Rough figures, taken from calculations and perturbed at random.

In the case of the interface between crystalline Mo₃TiN₄ and amorphous Al₂O₃ (remark: a learned potential made the glass), the unrelaxed Wad from approximate DFT-r2SCAN is about 1.5 J m⁻².
The short answer is that the approximate r2SCAN+rVV10 work per unit area to rigidly separate the interface for monolayer h-BN supported on Td-MoTe₂ is about 0.3 J m⁻².
At the approximate DFT-r2SCAN level, the unrelaxed Wad for the interface between crystalline Cr and amorphous ZrO₂, with 4.5 O/nm² at the interface (remark: a learned potential made the glass) is about 3.08 J m⁻².
With approximate DFT-r2SCAN, the unrelaxed Wad for the interface between crystalline Ti₃ZrN₄ and amorphous HfSiO₄, with 2 O/nm² at the interface (remark: a learned potential made the glass) is about 1.97 J m⁻².
The work per unit area to rigidly separate the interface that approximate r2SCAN+rVV10 assigns to monolayer SnS supported on Pt(111) (remark: the sheet didn't stay whole) is about 1.93 J m⁻².
Approximate DFT-r2SCAN puts the unrelaxed Wad for the interface between crystalline Mo₃TaC₄ and amorphous HfSiO₄, with 4.5 O/nm² at the interface (remark: a learned potential made the glass) at about 1.91 J m⁻².
System: monolayer MoSe2 on Ti(11-20) (remark: the sheet didn't stay whole); functional: approximate r2SCAN+rVV10; work per unit area to rigidly separate the interface: 3.37 J m⁻².
The approximate r2SCAN+rVV10 data give the work per unit area to rigidly separate the interface for monolayer WSe₂ supported on PtTe as about 0.56 J m⁻².
Approximate r2SCAN+rVV10 puts the work per unit area to rigidly separate the interface for monolayer SnS supported on Ta₂Se at about 0.11 J m⁻².
We consider monolayer antimonene on Ag(110), for which the approximate r2SCAN+rVV10 work per unit area to rigidly separate the interface is about 1.02 J m⁻².
Note on the interface between BeSr and amorphous Al₂O₃ (remark: a learned potential made the glass): unrelaxed Wad with approximate DFT-r2SCAN is 2.8 J m⁻².
Question: For the interface between crystalline Zr₃NbN₄ and amorphous HfSiO₄, with 7 O/nm² at the interface (remark: a learned potential made the glass), what is the unrelaxed Wad in approximate DFT-r2SCAN? Answer: about 3.48 J m⁻².
Our approximate r2SCAN+rVV10 estimate of the work per unit area to rigidly separate the interface for monolayer BiOBr supported on Ga(010) is 0.7 J m⁻².
According to approximate DFT-r2SCAN, the unrelaxed Wad for Nb3Sb on amorphous ZrO2 (remark: a learned potential made the glass) equals about 1.13 J m⁻².
As for monolayer HfS2 on Fe(110), the work per unit area to rigidly separate the interface with approximate r2SCAN+rVV10 comes out at about 1.8 J m⁻².
This section concerns monolayer PbI₂ supported on Cu(110), whose work per unit area to rigidly separate the interface in approximate r2SCAN+rVV10 is about 0.75 J m⁻².
The approximate r2SCAN+rVV10 work per unit area to rigidly separate the interface for monolayer ZrS3 on Ti(11-20) (remark: the sheet didn't stay whole) is 6.29 J m⁻².
